Rough figures, taken from calculations and perturbed at random

1. m-HfO₂, lutetium-on-hafnium substitution next to an yttrium-on-hafnium substitution: approximate HSE06 binding energy of the complex ((Lu_Hf-Y_Hf)× from Lu_Hf× + Y_Hf×, energy cost of separating the pair) 1.04 eV